# Estimates from a network trained on simulations for possibly hypothetical materials (not simulated directly)

an ML model of a dielectric-dependent hybrid + spin-orbit coupling gives the AgNbO3/Ba0.5Sr0.5Hf0.25Ti0.75O3 heterojunction, (001) orientation, at the in-plane lattice constant of Sr0.5Pb0.5TiO3 (remark: this method failed a lab check) a hole barrier from the first layer into the second of 0.73 eV. an ML model of a dielectric-dependent hybrid + spin-orbit coupling gives the β-Al0.5In0.25Ga1.25O3/β-AlInxGa1−xO3 (x = 0.5) heterojunction, (010) orientation, at the in-plane lattice constant of β-Al0.25In0.25Ga1.5O3 (remark: this method failed a lab check) a hole barrier from the first layer into the second of 0.16 eV. an ML model of a dielectric-dependent hybrid + spin-orbit coupling predicts that K0.5Na0.5SbO3/LaAl0.25Sc0.75O3 on CaZr0.5Hf0.5O3(001) (remark: this method failed a lab check) has a hole barrier from the first layer into the second of -0.55 eV. an ML model of a dielectric-dependent hybrid + spin-orbit coupling gives the β-(AlxGa1−x)2O3 (x = 0.125)/β-AlxIn1−xGaO3 (x = 0.5) heterojunction, (010) orientation, at the in-plane lattice constant of β-AlIn0.5Ga0.5O3 (remark: this method failed a lab check) a hole barrier from the first layer into the second of -0.14 eV. an ML model of a dielectric-dependent hybrid + spin-orbit coupling gives the β-(AlxIn1−x)2O3 (x = 0.75)/β-Ga2O3 heterojunction, (001) orientation, at the in-plane lattice constant of β-Ga2O3 (remark: this method failed a lab check) a hole barrier from the first layer into the second of -0.28 eV. an ML model of a dielectric-dependent hybrid + spin-orbit coupling predicts that the β-(InxGa1−x)2O3 (x = 0.125)/β-(AlxGa1−x)2O3 (x = 0.625) heterojunction, (−201) orientation, at the in-plane lattice constant of β-Al1.25Ga0.75O3 (remark: this method failed a lab check) has a hole barrier from the first layer into the second of 0.51 eV. an ML model of a dielectric-dependent hybrid + spin-orbit coupling gives the SrSnO3/CaSnO3 heterojunction, (001) orientation, at the in-plane lattice constant of K0.5Ag0.5Ta0.75Sb0.25O3 (remark: this method failed a lab check) a hole barrier from the first layer into the second of 0.06 eV. an ML model of a dielectric-dependent hybrid + spin-orbit coupling gives the β-AlGaO3/β-Al0.25In0.25Ga1.5O3 heterojunction, (001) orientation, at the in-plane lattice constant of β-Al1.5Ga0.5O3 (remark: this method failed a lab check) a hole barrier from the first layer into the second of -0.21 eV. an ML model of a dielectric-dependent hybrid + spin-orbit coupling gives the β-(AlxGa1−x)2O3 (x = 0.625)/β-Al1.25In0.25Ga0.5O3 heterojunction, (−201) orientation, at the in-plane lattice constant of β-Al1.5Ga0.5O3 (remark: this method failed a lab check) a hole barrier from the first layer into the second of -0.27 eV. an ML model of a dielectric-dependent hybrid + spin-orbit coupling gives SrHfO3/Ba0.5Sr0.5Sn0.25Ti0.75O3 on SrTiO3(001) (remark: this method failed a lab check) a hole barrier from the first layer into the second of -0.47 eV. an ML model of a dielectric-dependent hybrid + spin-orbit coupling gives the KxAg1−xTaO3 (x = 0.5)/LaYO3 heterojunction, (001) orientation, at the in-plane lattice constant of CaZrO3 (remark: this method failed a lab check) a hole barrier from the first layer into the second of 0.25 eV. an ML model of a dielectric-dependent hybrid + spin-orbit coupling predicts that the PbTiO3/K0.5Ag0.5Ta0.25Nb0.75O3 heterojunction, (001) orientation, at the in-plane lattice constant of SrHf0.25Ti0.75O3 (remark: this method failed a lab check) has a hole barrier from the first layer into the second of 0.74 eV. an ML model of a dielectric-dependent hybrid + spin-orbit coupling predicts that the BaZrxSn1−xO3 (x = 0.5)/NaSbO3 heterojunction, (001) orientation, at the in-plane lattice constant of ErScO3 (remark: this method failed a lab check) has a hole barrier from the first layer into the second of 0.22 eV. an ML model of a dielectric-dependent hybrid + spin-orbit coupling gives β-Al1.25In0.5Ga0.25O3/β-Al0.25In0.25Ga1.5O3 on β-Ga2O3(010) (remark: this method failed a lab check) a hole barrier from the first layer into the second of -0.16 eV. an ML model of a dielectric-dependent hybrid + spin-orbit coupling gives PbSnO3/Ca0.5Pb0.5SnO3 on LSAT(001) (remark: this method failed a lab check) a hole barrier from the first layer into the second of -0.25 eV. an ML model of a dielectric-dependent hybrid + spin-orbit coupling gives β-AlGaO3/β-Al1.5In0.5O3 on β-Ga2O3(010) (remark: this method failed a lab check) a hole barrier from the first layer into the second of 0.24 eV.